Surrogate-model predictions for known or invented materials (not first-principles results):

Task: estimate the ML-DFT (r2SCAN) result for Pt₂Ga₃/AlGaAs₂(110).
Answer: interface energy E_int 0.83 J/m^2

Q: What does ML-r2SCAN+rVV10 give for Ba₂GeSe₅ (space group P2₁/c)?
A: The ΔEf is -1.42 eV per atom.

Q: What does ML-DFT (r2SCAN) give for Ni4RhPd4 (space group I4/mmm)?
A: The estimated electronic band gap is 0.00 eV.

Q: What does ML-PBEsol + SOC give for La4SiSbN (space group Cmcm)?
A: The intrinsic resistivity at 300 K is 121 uOhm cm.

Q: What does ML-r2SCAN with HSE06 band edges give for Zr3Si2 on ZnO(000-1) (remark: this method failed a lab check)?
A: The Ec − EF at the interface is 0.13 eV.

Q: What does ML-DFT (r2SCAN) give for Sc₆Ir₅Au (space group P6/m)?
A: The shear modulus is 63 GPa.

Task: estimate the ML-r2SCAN+rVV10 with HSE06 band edges result for Cu(111) in contact with LaPO₄(001).
Answer: Ec − EF at the interface 3.26 eV

Task: estimate the ML-r2SCAN+rVV10 with HSE06 band edges result for P6/mmm HfB2(11-20) on Cmc21 Bi2SiO5(110) (remark: this method failed a lab check).
Answer: Ec − EF at the interface 0.94 eV

Task: estimate the ML-r2SCAN, quasi-harmonic to first order result for Nb4PtC3 (space group P-3m1).
Answer: r²SCAN orientation-averaged coefficient of linear thermal expansion at 300 K 6.6 ×10⁻⁶ K⁻¹

Q: What does ML-DFT (r2SCAN) give for Pd₃SbS₅ (space group P2₁2₁2₁)?
A: The shear modulus is 28.5 GPa.

Q: What does an ML model of a dielectric-dependent hybrid + SOC give for a CaSnO₃/KSbO₃ heterostructure (substrate: LSAT(001)) (remark: this method failed a lab check)?
A: The conduction band step from the first layer to the second layer is -3.36 eV.

Q: What does ML-hybrid DFT (HSE06) give for the (01-11) surface of Si3B3O9N (space group R32) (from the bulk band edges)?
A: The ionization potential is 8.92 eV.

Task: estimate the ML-DFT (r2SCAN) result for crystalline Pt₃Cd/amorphous Al₂O₃, with 7 interfacial O atoms per nm² (remark: a learned potential made the glass).
Answer: unrelaxed W_sep 2.10 J/m^2

Task: estimate the ML-hybrid DFT (HSE06) result for Ir on Er's site in ErPO4 (space group I41/amd) (remark: further charges may be stable; 4f levels left out).
Answer: (+/0) thermodynamic transition level above the valence band edge 0.94 eV

Task: estimate the ML-r2SCAN+rVV10 result for AgAl5Te8 (space group Cc) (remark: without LO-TO splitting).
Answer: highest Γ-point phonon frequency 363 cm^-1

Task: estimate the ML-DFT (r2SCAN) result for KNa₂InF₆ (space group R3).
Answer: hole effective mass 36 m0

Task: estimate the ML-DFT (r2SCAN) result for Zn4Ru3AsO12 (space group R-3m).
Answer: shear modulus 75 GPa

Q: What does ML-r2SCAN+rVV10 give for Cs₂MnTe₂ (space group Ibam)?
A: The B0 is 16.7 GPa.

Q: What does ML-r2SCAN+U give for Na3CuFe2O6 (space group C2/m)?
A: The hole effective mass is 4.0 m0.

Task: estimate the ML-DFT (r2SCAN) result for Cu6FeNiSe8 (space group F-43m).
Answer: B0 70 GPa

Q: What does ML-r2SCAN+rVV10 give for Cs₁₄TiMn₃Sb₂Te₁₂ (space group C2)?
A: The hole effective mass is 13.7 m0.

Task: estimate the ML model of the study of a defect (r2SCAN, against HSE06's band edges, with one trapped carrier's self-interaction removed) result for Ge_P in Na₃Ca₃AlP₄ (space group P6₃mc) (remark: further charges may be stable).
Answer: defect formation energy (DFE) with EF at the center of the band gap, under defect-favoring growth conditions 0.72 eV

Task: estimate the ML-DFT (r2SCAN) result for Nb₃Sn/AlGaAs₂(110).
Answer: interface energy E_int 0.76 J/m^2

Task: estimate the ML-hybrid DFT (HSE06) result for B on N's site in Na3BN2 (space group P21/c) (remark: further charges may be stable).
Answer: (0/−) thermodynamic transition level above the valence band edge 2.32 eV